Predictions of a model fitted to DFT for materials that may not exist (not first-principles results).

When intermetallic ScFe4Co3 in P4/mmm, tetragonal is calculated with ML-r2SCAN, the estimated electronic band gap is 0.00 eV.
When AlGaAsP in I212121 is calculated with ML-r2SCAN, the estimated electronic band gap is 1.68 eV.
When intermetallic Ca2Cu3Rh4Au3 in P6/mmm, hexagonal is calculated with ML-PBEsol, the estimated electronic band gap is 0.00 eV.
When RbBa2ClO6 in Pnnm, orthorhombic is calculated with ML-r2SCAN, the estimated electronic band gap is 3.57 eV.
We ran ML-r2SCAN on LiSr3NH4 in P-42m, tetragonal and found that its estimated electronic band gap is 1.83 eV.
We ran ML-r2SCAN on Ca6Y7ZrCr7S29 in P-1, triclinic and found that its estimated electronic band gap is 1.23 eV.
We ran ML-r2SCAN on iron zirconium silicide (Fe2ZrSi) in Fm-3m, cubic and found that its estimated electronic band gap is 0.87 eV.
We ran ML-r2SCAN on intermetallic BaLa9Ga3 in C2/m, monoclinic and found that its estimated electronic band gap is 0.00 eV.
We ran ML-r2SCAN on Zn3GeF8 in Cm, monoclinic and found that its estimated electronic band gap is 4.51 eV.
When nickel copper oxide (Ni3CuO) in Pm-3m, cubic is calculated with ML-r²SCAN+U, the estimated electronic band gap is 0.00 eV.
We ran ML-r2SCAN on Ba3TaVSbO9 in Imm2, orthorhombic and found that its estimated electronic band gap is 0.40 eV.
We ran ML-r2SCAN on ScWGe2 in Pnnm and found that its estimated electronic band gap is 0.00 eV.